At the ML-r2SCAN+rVV10 with HSE06 band edges level, P63/mmc Nb4AlC3(0001) on R-3m CuGaO2(01-12) (remark: this method failed a lab check) shows an electron injection barrier of 0.7 eV. At the ML-r2SCAN+rVV10 with HSE06 band edges level, a tetragonal TaP(001) contact to cubic CaS(100) (remark: this method failed a lab check) shows an electron injection barrier of 0.4 eV. At the ML-r2SCAN+rVV10 with HSE06 band edges level, an α-Pt<sub>2</sub>Si(112) contact to orthorhombic KNbO<sub>3</sub>(010), coincidence cell 3 (remark: this method failed a lab check) shows an electron injection barrier of -0.1 eV. According to ML-r2SCAN+rVV10 with HSE06 band edges, a bcc Mo(110) contact to orthorhombic Ca<sub>3</sub>GeO(110) (remark: this method failed a lab check) has an electron injection barrier of 0.6 eV.